Ge3O4 (space group P42/mbc), N on O's site / ML-r2SCAN with HSE06 band edges (remark: further charges may be stable) / (0/−) level relative to the valence band maximum: 0.72 eV
HfNa₄O₄ (space group P3̄, trigonal) / ML-r²SCAN / conduction-band effective mass: 0.50 mₑ
non-crystalline Al₂₅.₆Hf₁₀.₂Ge₁.₉O₆₂.₄ / ML-r2SCAN with HSE06's shift (remark: a learned potential made the glass; this method failed a lab check) / estimated Tauc gap: 5.67 eV
Bi₅V₆Mn₁₂Mg₄O₄₈ (space group R3, rhombohedral) / ML-r2SCAN+U / formation energy per atom: -2.07 eV per atom
BiZn6Se8 (space group R-3m) / ML-r²SCAN / bulk elastic modulus: 49.2 GPa
RbHf2(PO4)3 (space group R-3c) / ML-HSE / electronic dielectric constant: 2.68
Ni₄Al₅MnTb₆ (space group I4̄2m, tetragonal), neutral point defect V_Al, Al-rich / ML-r²SCAN / formation energy: 2.22 eV
non-crystalline Ti–Si–O–N (22.6 at.% Ti, 13.8 at.% Si, 45.2 at.% O and 18.4 at.% N) / an ML model of a learned potential / density ρ: 3.66 g/cm3
non-crystalline GePSe (atomic ratio Ge:P:Se = 34:23:43) / ML-r2SCAN with HSE06's shift (remark: a learned potential made the glass; this method failed a lab check) / estimated Tauc gap: 1.07 eV
potassium hexafluoroplatinate(IV) (space group Fm3̄m, cubic), (100) surface, from the bulk band edges / ML-r2SCAN+rVV10 / VBM depth below vacuum: 6.51 eV
Au₄Ni₆Pd₂Y (space group Immm, orthorhombic), (130) surface / ML-RPBE / CO adsorption energy (RPBE): -1.67 eV
Ti₇O₈ (space group Fm3̄m, cubic) / ML-HSE / estimated electronic band gap: 0.00 eV